| crystal | symmetry | system | method | remark | result |
|---|---|---|---|---|---|
| amorphous In2O3–Ga2O3–ZnO (39.1 mol% In2O3, 34.8 mol% Ga2O3, 26.1 mol% ZnO) | - | - | ML-r2SCAN+rVV10 | a learned potential made the glass | Young's modulus of elasticity 108 GPa |
| YB2(10-11) (P6/mmm)/Cr5B3(112) (I4/mcm) junction | - | - | ML-r2SCAN+rVV10 | this method failed a lab check | separation work 4.10 J m⁻² |
| amorphous Si19Sb9Te39Se33 | - | - | ML-r2SCAN+D3 | a learned potential made the glass | formation energy per atom (ΔEf) -0.14 eV/atom |
| amorphous TiO2–ZnO (77 mol% TiO2, 23 mol% ZnO) | - | - | ML-r2SCAN with HSE06's shift | a learned potential made the glass; this method failed a lab check | predicted Tauc optical gap 4.03 eV |
| K3Be2PaO6 | P63 | - | ML-HSE06, on the structure from r2SCAN | - | electronic dielectric constant 2.86 |
| amorphous Zr69Cu31 (at.%) | - | - | ML-r2SCAN meta-GGA | a learned potential made the glass | formation energy per atom (E_form) 0.01 eV/atom |
| amorphous Si0.84Al0.11Sr0.05O0.89N0.67 | - | - | ML-r2SCAN+rVV10 | a learned potential made the glass | mass per unit volume 2.83 g/cm^3 |
| monolayer PdSe2 on TiS2 | - | - | ML-r2SCAN+rVV10 | - | rigid work of separation 0.28 J m⁻² |
| Si0.8Zr0.2O2/3C-SiC | - | - | ML-r2SCAN with hybrid band edges | a learned potential made the glass; this method failed a lab check | CBO (insulator relative to the semiconductor) 3.28 eV |
| Zr2Ir2BiSb | Pm | - | ML-r2SCAN meta-GGA | - | formation enthalpy -0.97 eV/atom |
| amorphous P66Fe26B8 | - | - | ML-r2SCAN meta-GGA | a learned potential made the glass | mass per unit volume 4.68 g/cm^3 |
| amorphous As29Se44S27 (at.%) | - | - | ML-r2SCAN+D3 | a learned potential made the glass | formation energy per atom (ΔEf) 0.00 eV/atom |
| ZnFe2Te4 | P-42m | - | ML-r2SCAN+rVV10 | - | valence-band hole effective mass 0.83 m_e |
| Na2NpPuN4 | P2/m | (113) facet | ML-r2SCAN meta-GGA | - | ionization potential (IP) 3.09 eV |
| La9NaAl2N5 | P4/mmm | - | ML-DFT (PBEsol) | - | shear modulus of elasticity 37.5 GPa |
| Zr3Sc2Ca | P4/mmm | (102) surface | ML-r2SCAN meta-GGA | - | workfunction 3.31 eV |